Values estimated by a neural network for materials that may not exist.

[an ML model of a learned potential] Ge0.7Mg0.27Y0.03O1.715 glass: ρ = 3.52 g cm⁻³
[ML-DFT-r2SCAN] amorphous Sb66Sr20Mg14 oxide (remark: a learned potential made the glass): energy of formation (E_form) = -2.21 eV per atom
[ML-r²SCAN+rVV10 with HSE06 band edges] VN(100)/1L WSSe (S side down) junction (remark: this method failed a lab check): n-SBH = 0.24 eV
[ML-r²SCAN+rVV10] Hf6 N5 (C2/m): ΔHf = -1.83 eV per atom
[an ML model of a dielectric-dependent hybrid + SOC] La0.5Y0.5Al0.5In0.5O3/PbHfO3 interface, (001) orientation, at the in-plane lattice constant of KTa0.5Nb0.5O3 (remark: this method failed a lab check): conduction band step from La0.5Y0.5Al0.5In0.5O3 to PbHfO3 = -2.23 eV
[ML-r²SCAN+rVV10] MnCoTe4 bilayer (remark: this method failed a lab check): energy per unit area required to separate the layers = 0.512 J/m²
[ML-DFT-HSE06] As2 In1 Y1 (P3m1), silicon on the arsenic site (Si_{As}) (remark: further charges may be stable): trap level Et − Ev (1-/0) = 0.01 eV
[ML-r²SCAN+rVV10] Li1 Se2 Si1 (P2/m): directionally averaged lattice thermal conductivity κl at 300 K for a monoisotopic composition (Peierls–Boltzmann equation, r2SCAN) = 1.81 W/(m·K)
[ML-DD-RSH-CAM] As4 I1 O6 Tl1 (P6/mmm), carbon on the thallium site (C_{Tl}) (remark: further charges may be stable): trap level Et − Ev (1-/0) = 2.88 eV
[ML-r²SCAN+rVV10, quasi-harmonic to first order] Sc9Ge12O2 (P1): average linear CTE at 300 K (r2SCAN) = 11.8 ×10⁻⁶ K⁻¹
[ML-r²SCAN+U] Tl2TiO3 (I-4m2): predicted band-gap energy = 2.51 eV
[ML-DFT-r2SCAN] Cs3 O7 Rb1 V2 (C2/m): predicted band-gap energy = 4.05 eV
[ML-HSE06 + SOC] Si0.5625Ge0.4375/Si0.09375Ge0.90625 interface, (001) orientation, at the in-plane lattice constant of GaAs (remark: this method failed a lab check): valence band step from Si0.09375Ge0.90625 to Si0.5625Ge0.4375 = -0.30 eV
[ML-DFT-r2SCAN] Mn1 O4 Zn2 (Pnma): bulk modulus K = 129 GPa
[ML-r²SCAN+U and HSE06] O6 Te1 W1 (P2/c): electronic part of the relative permittivity (εel) = 4.65
[ML-DFT-r2SCAN] NbO(AsO4) (Pnma): optical dielectric constant calculated with r2SCAN = 3.79